Ag2CdS4Si (I-42m), (0 0 1) face | ML-r²SCAN | ionisation energy 5.27 eV
neodymium aluminum sulfide Nd3AlS6 (Pnnm), (0 1 0) face | ML-r²SCAN (remark: 4f levels left out) | ionisation energy 5.84 eV
beryllium silicon nitride (P-4m2), (0 0 1) face | ML-r²SCAN | ionisation energy 5.23 eV
copper aluminum bismuth selenide CuAl3Bi2Se2 (P-4m2), (0 0 1) face | ML-r²SCAN | ionisation energy 5.17 eV
Rb2HgPb intermetallic (Cmcm), (0 1 1) face | ML-r2SCAN+rVV10 | ionisation energy 2.24 eV
Al4Bi3As (I-42m), (101) surface | ML-r²SCAN | ionisation energy 4.78 eV
GdHfMgO6Rb3 (C2), (1 0 0) face | ML-r²SCAN | ionisation energy 2.14 eV
C9H7ClO2 (P2_1/c), (0 1 0) face | ML-r2SCAN+rVV10 | ionisation energy 5.47 eV
holmium gallium oxide HoGaO3 (Ia-3), (3 3 2) face | ML-r²SCAN (remark: 4f levels left out) | ionisation energy 5.97 eV
CdGa4Sb4Se (I-4), (110) surface | ML-r2SCAN+rVV10 | ionisation energy 4.84 eV
Ca2NdO6Sb (C2/c), (2 0 -1) face | ML-r²SCAN (remark: 4f levels left out) | ionisation energy 4.89 eV
BaSrSn intermetallic (Pnma), (1 0 1) face | ML-r2SCAN+rVV10 | ionisation energy 2.56 eV
barium chromium hafnium oxide BaCrHfO6 (P-1), (0 1 0) face | ML-r²SCAN | ionisation energy 6.61 eV
technetium phosphide TcP3 (Pnma), (2 1 0) face | ML-r²SCAN | ionisation energy 5.11 eV
MgCuAs2O7 (P21/c), (110) surface | ML-r2SCAN+U | ionisation energy 7.58 eV
Mg3S2Se (C2), (1 0 0) face | ML-r²SCAN | ionisation energy 6.44 eV
yttrium iron molybdenum oxide Y2FeMoO6 (R3), (01-12) face | ML-r2SCAN+U | ionisation energy 3.95 eV
CuH22C22N10O8 (P21), (010) surface | ML-r2SCAN+rVV10 | ionisation energy 5.75 eV
SbPO2H6 (P-1), (101) surface | ML-r2SCAN+rVV10 | ionisation energy 5.92 eV
Bi4F30Li2NaRh5 (P-3), (0001) face | ML-r²SCAN | ionisation energy 6.29 eV
barium zinc oxide Ba3ZnO4 (P-43m), (1 0 0) face | ML-r2SCAN+rVV10 | ionisation energy 2.82 eV
BaCuGaK2Si3 (Pmn2_1), (2 3 0) face | ML-r2SCAN+rVV10 | ionisation energy 2.49 eV
Y4Bi2Te4W2O21 (Ccce), (110) surface | ML-r²SCAN | ionisation energy 5.68 eV
niobium pentoxide (Fmmm), (1 1 0) face | ML-r2SCAN+D4 | ionisation energy 6.93 eV